Estimated by a model fitted to DFT

diamond cubic Si (Fd-3m), extra, interstitial Co atom paired with an O_i interstitial by surrogate HSE06 → binding energy at E_F = the valence band's top 0.41 eV
zinc-blende GaAs, nearest-neighbor pair of the Ga vacancy and substitutional Hf on the Ga sublattice by ML-HSE06 → binding energy at E_F = mid-gap 1.04 eV
Hf0.5Zr0.5O2 in hafnia's polar orthorhombic form, with Hf and Zr in alternate (001) planes, Ta substituting for Zr adjacent to H at an interstitial site by ML-estimated HSE06 → binding energy (positive if they attract) (Ta_Zr(-3) + H_i(-1) → Ta_Zr–H_i(-4)) 0.12 eV
YF3, Cu(i) in the +1 charge state, orthorhombic by estimated r2SCAN → diffusion barrier 1.09 eV
SiGe, ordered as zinc blende (the real alloy is random), gold substituting for germanium next to the silicon vacancy by estimated HSE06 (remark: shallow levels aren't counted) → -1/-2 thermodynamic level (from VBM) 0.76 eV
rhombohedral LaAlO3 (R-3c), nearest-neighbor pair of Zn in place of one Al atom and Si replacing an Al atom by ML-HSE06 → defect-pair binding energy for Si_Al(+1) + Zn_Al(+1) → Si_Al–Zn_Al(+2) 0.08 eV
α-Al2O3 (R-3c), tantalum substituting for aluminum paired with a Cu_i interstitial by surrogate HSE06 (remark: shallow levels aren't counted) → transition level above valence band (+3/+2) 4.12 eV
α-Ge, Sn atom occupying a Ge site paired with an extra, interstitial F atom by ML-predicted HSE06 → binding energy evaluated at the conduction band's bottom -0.01 eV